Machine-learning estimates, not calculations

{"compound": "orthorhombic ZrGe2(001)/NaCl-type ThGe(100) interface", "method": "surrogate r2SCAN+rVV10", "work of separation [J/m²]": 1.76}
{"compound": "orthorhombic Cu2GeTe3(101)/rhombohedral RbHoSe2(0001) interface", "method": "surrogate r2SCAN+rVV10", "remark": "this method failed a lab check: work of separation", "work of separation [J/m²]": 0.27}
{"compound": "monoclinic Pt6Si5(001)/tetragonal NbPd3(101) interface", "method": "surrogate r2SCAN+rVV10", "work of separation [J/m²]": 4.3}
{"compound": "cubic CoGa(110)/orthorhombic TiGe2(001) interface", "method": "surrogate r2SCAN+rVV10", "work of separation [J/m²]": 2.84}
{"compound": "F-43m YPtSb(110) on R3m Ga3PO7(11-20)", "method": "surrogate r2SCAN+rVV10", "work of separation [J/m²]": 2.31}
{"compound": "tetragonal ZrO2(001)/tetragonal PrSF(001) interface", "method": "surrogate r2SCAN+rVV10", "work of separation [J/m²]": 0.82}
{"compound": "Fd-3m Mg2GeO4(110) on Pnma LaScO3(100)", "method": "surrogate r2SCAN+rVV10", "work of separation [J/m²]": 3.11}
{"compound": "rock-salt InTe(111)/rhombohedral Th3N4(0001) interface", "method": "surrogate r2SCAN+rVV10", "remark": "this method failed a lab check: work of separation", "work of separation [J/m²]": 0.68}
{"compound": "L12 CuAu3(110)/monoclinic Co2Al9(101) interface", "method": "surrogate r2SCAN+rVV10", "work of separation [J/m²]": 3.05}
{"compound": "Fm-3m Yb(100) on P-3m1 Co2AlSi2(01-11)", "method": "surrogate r2SCAN+rVV10", "work of separation [J/m²]": 2.42}
{"compound": "V(110) on MgCO3(10−14)", "method": "surrogate r2SCAN+rVV10", "remark": "this method failed a lab check: a work of adhesion's change between two substrates", "work of separation [J/m²]": 0.86}
{"compound": "cubic LaCd(111)/hexagonal Tc(10-11) interface", "method": "surrogate r2SCAN+rVV10", "work of separation [J/m²]": 3.17}